Nb3S2 in Aem2, No. 39 by ML-DFT (r2SCAN) → DOS at EF with SOC 0.149 per eV per atom
K3BaAm2O6 in C2/m by ML-DFT (r2SCAN) → DOS at EF with SOC 0.301 per eV per atom
CaPtTe in P63/mmc, No. 194 by ML-r2SCAN+rVV10 → DOS at EF with SOC 0.0482 per eV per atom
As in I4/mmm by ML-r2SCAN+rVV10 → DOS at EF with SOC 0.341 per eV per atom